Machine-learning estimates for possibly hypothetical materials

| Crystal | Symmetry | Case | Functional | Surface energy per unit area [J m-2] |
|---|---|---|---|---|
| Ca2InAlO5 | Cmc21, no. 36 | (110) surface | ML-r2SCAN | 1.3 |
| La3Ga4Sb2 | C2/m, no. 12 | (20-1) surface | ML-r2SCAN | 0.8 |
| Mn3Al2C2 | Cmmm, no. 65 | (001) surface | ML-r2SCAN | 1.7 |
| Er2Al9Bi3N14 | P-1, no. 2 | (001) surface | ML-r2SCAN | 0.8 |
| LaTeI | P4/nmm, no. 129 | (101) surface | ML-r2SCAN+rVV10 | 0.4 |
| Zr4MnRu3 | P4/mmm | (214) surface | ML-r2SCAN | 2.2 |
| ZnRh2SiS6 | Imma | (010) surface | ML-r2SCAN+rVV10 | 0.9 |
| Cu19In16 | I4/mcm, no. 140 | (101) surface | ML-r2SCAN | 0.9 |
| Hg4Ir10NO14 | Pmmm | (001) surface | ML-r2SCAN | 0.4 |
| Zn3TeS2 | P3m1 | (10-11) surface | ML-r2SCAN+rVV10 | 0.5 |
| Pt2Ru | Fd-3m, no. 227 | (100) surface | ML-r2SCAN | 2.2 |
| K3Co4 | Immm, no. 71 | (107) surface | ML-r2SCAN | 0.2 |
| Pb3Mo2O6 | P-1, no. 2 | (110) surface | ML-r2SCAN | 0.4 |
| MgAuGa2 | P4/mmm, no. 123 | (211) surface | ML-r2SCAN | 0.6 |
| Al2Si3As2C8 | I-42d, no. 122 | (001) surface | ML-r2SCAN | 2.0 |
| Ge3O | P6222, no. 180 | (11-21) surface | ML-r2SCAN | 0.6 |